Estimated by a model fitted to DFT

- cubic YB<sub>12</sub>(110) with a L12 ScRh<sub>3</sub>(100) overlayer: estimated r²SCAN+rVV10 work of separation 4.76 J m-2
- pyrochlore Ca<sub>2</sub>Ta<sub>2</sub>O<sub>7</sub>(100) with a cubic MgAg(100) overlayer: estimated r²SCAN+rVV10 (remark: this method failed a lab check: work of separation) work of separation 0.85 J m-2
- Pna21 ZnSiN2(100) on Pbcn BiVO4(001): estimated r²SCAN+rVV10 work of separation 2.2 J m-2
- cubic ScAs(100) with a rhombohedral Ti<sub>5</sub>Al<sub>2</sub>C<sub>3</sub>(0001) overlayer: estimated r²SCAN+rVV10 work of separation 3.05 J m-2
- pyrochlore Bi<sub>2</sub>Ru<sub>2</sub>O<sub>7</sub>(110) with a hexagonal Re(0001) overlayer: estimated r²SCAN+rVV10 work of separation 3.3 J m-2
- cubic ScSb(100) with a tetragonal TiAl<sub>3</sub>(112) overlayer: estimated r²SCAN+rVV10 work of separation 1.61 J m-2
- rhombohedral Bi<sub>2</sub>Se<sub>3</sub>(0001) with a tetragonal CdSnAs<sub>2</sub>(110) overlayer: estimated r²SCAN+rVV10 work of separation 0.24 J m-2
- TiAl(101)/Y<sub>2</sub>Si<sub>2</sub>O<sub>7</sub>(111) interface: estimated r²SCAN+rVV10 (remark: this method failed a lab check: a work of adhesion's change between two substrates) work of separation 1.29 J m-2
- Pm-3m FeNi3(111) on P63/mmc Pt2B(0001): estimated r²SCAN+rVV10 work of separation 4.07 J m-2
- P42/mnm Ti2N(110) on Fm-3m Pt(110): estimated r²SCAN+rVV10 work of separation 6.76 J m-2
- rhombohedral MoB<sub>2</sub>(10-14) with a rock-salt InTe(111) overlayer: estimated r²SCAN+rVV10 work of separation 1.44 J m-2
- rhombohedral CuInO<sub>2</sub>(01-12) with a L21 Co<sub>2</sub>FeAl(111) overlayer: estimated r²SCAN+rVV10 (remark: this method failed a lab check: work of separation) work of separation 1.95 J m-2
- Al<sub>3</sub>Sc(111)/NbO(110) interface: estimated r²SCAN+rVV10 (remark: this method has passed no lab check, and failed one on pairs that react) work of separation 2.81 J m-2
- orthorhombic Ag<sub>2</sub>SO<sub>4</sub>(001) with an orthorhombic CoB(001) overlayer: estimated r²SCAN+rVV10 (remark: this method failed a lab check: work of separation) work of separation 1.97 J m-2
- Cc Cu2SiSe3(010) on Pnnm CaBr2(010): estimated r²SCAN+rVV10 work of separation 0.32 J m-2
- Ce(001)/HfC(001) interface: estimated r²SCAN+rVV10 (remark: this method has passed no lab check, and failed one on pairs that react) work of separation 2.58 J m-2
- P4/mmm TaRu(101) on Fm-3m Pb(111): estimated r²SCAN+rVV10 work of separation 2.35 J m-2
- I4/mcm Zr2Si(001) on Fm-3m NaI(110): estimated r²SCAN+rVV10 (remark: this method failed a lab check: work of separation) work of separation 0.83 J m-2
- cubic NaCl(100) with an orthorhombic Ti<sub>6</sub>Ge<sub>5</sub>(010) overlayer: estimated r²SCAN+rVV10 (remark: this method failed a lab check: work of separation) work of separation 0.5 J m-2
- I-42m V3S(110) on P-3m1 CaCd2Sb2(0001): estimated r²SCAN+rVV10 (remark: this method failed a lab check: work of separation) work of separation 1.35 J m-2
- hexagonal NiSb(0001) with a tetragonal CoPt(100) overlayer: estimated r²SCAN+rVV10 work of separation 3.75 J m-2
- cubic Mo<sub>3</sub>Ge(100) with a TiSi<sub>2</sub>(111) (Fddd) overlayer: estimated r²SCAN+rVV10 work of separation 4.16 J m-2
- Im-3m Ir3Ge7(110) on F-43m ScPdSb(110): estimated r²SCAN+rVV10 (remark: this method failed a lab check: work of separation) work of separation 2.19 J m-2
- cubic CdS(110) with a rhombohedral KSmS<sub>2</sub>(10-14) overlayer: estimated r²SCAN+rVV10 work of separation 0.69 J m-2